| crystal | symmetry | system | functional | remark | result |
|---|---|---|---|---|---|
| Ba2Y2Mn4O11 (barium yttrium manganese oxide) | Cmmm, No. 65 | (100) face | ML-r2SCAN | - | valence band maximum below the vacuum level 3.76 eV |
| LaYSe2O | Ibam | - | ML-r2SCAN | - | rigidity modulus 33.1 GPa |
| YZn12 on Si(110) | - | - | ML-r2SCAN with HSE06 band edges | this method failed a lab check | electron barrier height 0.51 eV |
| amorphous Ti41Mg33Y26 oxide | - | - | ML-r2SCAN with HSE06's shift | a learned potential made the glass; this method failed a lab check | predicted optical band gap E_g from the Tauc plot 4.47 eV |